Surrogate-model predictions

lithium(110) on hexagonal gallium nitride (11$\bar{2}$0) by ML-predicted r²SCAN+rVV10 (remark: this method failed a lab check: work of separation) => work per unit area to separate the interface into two free surfaces 1.83 J m-2
Cu$_2$SnTe$_3$(010) on SrN$_6$(113) by ML-predicted r²SCAN+rVV10 (remark: this method failed a lab check: work of separation) => work per unit area to separate the interface into two free surfaces 0.28 J m-2
zirconium carbide (100) on strontium hydride (100) by ML-predicted r²SCAN+rVV10 (remark: this method failed a lab check: work of separation) => work per unit area to separate the interface into two free surfaces 1.27 J m-2
diplatinum silicide (112) on ThNi$_2$(10$\bar{1}$0) by ML-predicted r²SCAN+rVV10 => work per unit area to separate the interface into two free surfaces 4.05 J m-2
Fddd TiSi2(111) on I4/m Zr5Te4(110) by ML-predicted r²SCAN+rVV10 => work per unit area to separate the interface into two free surfaces 1.18 J m-2
hexagonal lanthanum(0001) on LaZn$_5$(0001) by ML-predicted r²SCAN+rVV10 => work per unit area to separate the interface into two free surfaces 2.59 J m-2
tin disulfide (0001) on silicon(111) by ML-predicted r²SCAN+rVV10 => work per unit area to separate the interface into two free surfaces 1.7 J m-2
lutetium monosulfide (100) on LaPt$_2$(110) by ML-predicted r²SCAN+rVV10 => work per unit area to separate the interface into two free surfaces 2.24 J m-2
Pm-3m Ti3AlN(110) on Fm-3m HfC(100) by ML-predicted r²SCAN+rVV10 => work per unit area to separate the interface into two free surfaces 3.48 J m-2
tantalum diantimonide (001) on monoclinic molybdenum dioxide (10$\bar{1}$) by ML-predicted r²SCAN+rVV10 => work per unit area to separate the interface into two free surfaces 2.31 J m-2
niobium digermanide (0001) on tantalum nitride (11$\bar{2}$0) [P$\bar{6}$m2] by ML-predicted r²SCAN+rVV10 => work per unit area to separate the interface into two free surfaces 3.52 J m-2
spinel-type zinc gallate (001) covered by nickel(111) by ML-predicted r²SCAN+rVV10 (remark: this method failed a lab check: a work of adhesion's change between two substrates) => reversible work per unit area to separate the interface into two free surfaces 1.67 J m-2